Surrogate-model predictions

Br hopping between interstitial positions in orthorhombic YF3 (q = +3) was studied in ML-predicted r2SCAN meta-GGA, where its migration barrier equals 1.6 eV.
Migration of the Br_Si–V_Si pair in diamond-cubic Si (q = -1) was studied in surrogate r2SCAN meta-GGA, where its migration barrier equals 1.75 eV.
Within ML-estimated r2SCAN meta-GGA, N migration by the interstitial mechanism in GeO2 [P3121] (α-quartz, charge -3) is found to have a migration barrier of 1.44 eV.
Within ML-estimated r2SCAN meta-GGA, migration of the N_O–V_O pair in monoclinic HfO2 (q = +1) is found to have a migration barrier of 2.26 eV.
W hopping between interstitial positions in zinc-blende ZnTe (q = +4) was studied in ML-predicted r2SCAN meta-GGA, where its migration barrier equals 1.53 eV.
Within ML-predicted r2SCAN meta-GGA, Zr migration by the vacancy mechanism in Au [Fm-3m] (fcc, on Au's site, paired with a vacancy of Au) is found to have a migration barrier of 1.01 eV.
Within ML-estimated HSE06 hybrid DFT, Pd hopping between interstitial positions in hexagonal La2O3 (q = +3) is found to have a migration barrier of 1.53 eV.
As migration by the vacancy mechanism in SiC [F-43m] (3C, on Si's site, paired with a vacancy of Si, charge -2) was studied in ML-HSE06 hybrid DFT, where its migration barrier equals 3.45 eV.
Nb hopping between interstitial positions in θ-Al2O3 (q = +3) was studied in surrogate r2SCAN meta-GGA, where its migration barrier equals 1.51 eV.
Within ML-estimated r2SCAN meta-GGA, Sr migration by the interstitial mechanism in GaAs [F-43m] (zinc-blende, charge +2) is found to have a migration barrier of 1.39 eV.
Al hopping between interstitial positions in bulk 2H-MoS2 (q = +3) was studied in estimated r2SCAN meta-GGA, where its migration barrier equals 1.21 eV.
Within ML-estimated HSE06 hybrid DFT, Ta hopping between interstitial positions in cuprite Cu2O (q = +5) is found to have a migration barrier of 1.27 eV.
Within surrogate HSE06 hybrid DFT, migration of the C_N–V_N pair in orthorhombic Si2N2O (q = -2) is found to have a migration barrier of 4.47 eV.
B migration by the interstitial mechanism in Ir [Fm-3m] (fcc) was studied in ML-r2SCAN meta-GGA, where its migration barrier equals 1.38 eV.
S hopping between interstitial positions in zinc-blende ZnSe (q = 0) was studied in surrogate HSE06 hybrid DFT, where its migration barrier equals 0.74 eV.
I migration by the vacancy mechanism in Ga2O3 [C2/m] (β-phase, on O's site, paired with a vacancy of O, charge +1) was studied in ML-estimated r2SCAN meta-GGA, where its migration barrier equals 3.55 eV.